ML-DFT (r2SCAN) predicts that the neutral point defect Vac_Ba in BiBa2O4 (No. 227) (at the Ba-rich extreme) has a formation energy of 6.56 eV.
ML-DD-r2SCANH with spin-orbit coupling gives Cu2MnGeTeSe3 (No. 8) an estimated E_g of 0.87 eV.